Values estimated by a neural network (not calculations)

## (111) orthorhombic La5 N10 Ti4 surface [Amm2]
ML-r2SCAN results
surface energy σ: 1.2 J/m²

## TiPt8 deposited on 3C-SiC(100)
ML-r2SCAN results
specific interfacial energy: 0.3 J/m²

## triclinic Ga1 Mo2 N18 P3 Zr6 [P-1]
ML-r2SCAN results
ε_elec from r2SCAN: 8

## monoclinic As2 O8 Ra3 [P2_1/c]
ML-r2SCAN results
electron band mass: 0.4 m_0

## hexagonal Ge2 Sb1 Sc4 Si1 [P-6m2]
ML-r2SCAN results
bare plasma frequency ωpl: 3.4 eV

## BeCo4SiHg2Au2S12 [P-1]
ML-r2SCAN results
electron band mass: 1.5 m_0

## rhombohedral Mo1 N1 Ta1 [R3m]
ML-r2SCAN results
K0: 313 GPa

## triclinic C16H24N6O22 [P-1], evaluated at temperature T = 300 K
ML-r2SCAN results
κ_lat without phonon-isotope scattering: 1.4 W m-1 K-1

## (001) orthorhombic Ag1 Cs1 Te1 surface [Pnma]
ML-r2SCAN+U results
surface energy σ: 0.2 J/m²

## tetragonal Ag1 Ge1 O4 Y1 [I-4]
ML-r2SCAN results
remark: without LO-TO splitting
ω_max(Γ): 761 cm^-1

## amorphous Zn67In31W2 oxide
ML-r2SCAN+rVV10 results
remark: a learned potential made the glass
energy of formation: -1.6 eV/atom

## hexagonal Cu1 S7 Sc3 Sn1 [P6_3], vanadium on the tin site
ML-HSE06 results
remark: further charges may be stable
(+/0) defect level above the top of the valence band: 0.2 eV